1. Fe3Ni2Pd3 [Pmmm], (100) surface: ML-RPBE energy of nitrogen adsorption with the revised Perdew–Burke–Ernzerhof (RPBE) functional -0.01 eV
2. (001) tetragonal InNi4Sn surface [#129]: ML-BEEF-vdW, on RPBE's structures O adsorption energy (BEEF-vdW) 0.98 eV
3. Rh(111) on ZrO2(100) (polar orthorhombic hafnia structure): ML-r2SCAN+rVV10 with HSE06 band edges electron injection barrier 1.97 eV
4. SrGaSn [P-6m2], (10-13) surface: ML-DFT (r2SCAN) specific surface energy 0.62 J m-2